A fitted model's guesses for possibly hypothetical materials:

compound  method  remark  WF_eff [eV]
Os3Zr on amorphous HfSiO4 with 4.5 O/nm² between them  ML-r²SCAN  a learned potential made the glass; this method failed a lab check  4.57
crystalline Ni$_{3}$TaC$_{4}$/a-Al$_{2}$O$_{3}$ interface, with 4.5 interfacial O atoms per nm²  ML-r²SCAN  a learned potential made the glass; this method failed a lab check  4.41